compound	space group	method	result
Ru<sub>4</sub>Ba<sub>2</sub>Si<sub>5</sub>(110)	Cmcm	ML-RPBE	adsorption energy of C by RPBE 2.03 eV
SbXeN<sub>2</sub>O<sub>4</sub>F<sub>7</sub>(001)	P2<sub>1</sub>	ML-r2SCAN+rVV10	ionization energy 8.95 eV
scheelite-type W<sub>2</sub>LaNaO<sub>8</sub>	I-4	ML-hybrid DFT (HSE06)	estimated band gap 5.71 eV
HgAgZn<sub>4</sub>SrNaO<sub>8</sub>	P2<sub>1</sub>/m	ML-DFT (r2SCAN)	bulk modulus 97 GPa